formula & space group & functional & average sound speed v$_{avg}$ [km s⁻¹] \\
\hline
Na2V18Sn8S7 & P-1 & ML-r2SCAN & 3.00 \\
orthorhombic Pt$_{5}$SrGe$_{2}$ & Immm, orthorhombic & ML-r2SCAN & 2.32 \\
tetragonal Al2 Bi1 Sr1 Zr5 & P4/nmm & ML-r2SCAN & 2.73 \\
C6H5AsO7SrS & P-1 & ML-r²SCAN+rVV10 & 2.49 \\
rhombohedral Ca$_{2}$Mn$_{6}$Si$_{3}$AsPt$_{18}$ & R3m, rhombohedral & ML-r2SCAN & 2.31 \\
cubic Ir$_{4}$Zn$_{5}$Mg$_{3}$La$_{3}$Sr$_{3}$ & F-43m, cubic & ML-r2SCAN & 2.07 \\
tetragonal Fe$_{3}$MnYb$_{32}$ & I4/mmm, tetragonal & ML-r2SCAN & 1.50 \\
LaYTi4Ag & P4/mmm & ML-r2SCAN & 2.63 \\
orthorhombic Mo$_{2}$Rb$_{3}$K$_{5}$S$_{19}$ & Pnna, orthorhombic & ML-r2SCAN & 2.06 \\
tetragonal WZn$_{3}$Ag$_{4}$Sr$_{2}$ & P-4m2, tetragonal & ML-r2SCAN & 1.75 \\
tetragonal IrCa$_{6}$O$_{2}$ & I4/mmm, tetragonal & ML-r²SCAN+rVV10 & 3.06 \\
Na2C2O4 & P21/c & ML-r2SCAN & 3.27 \\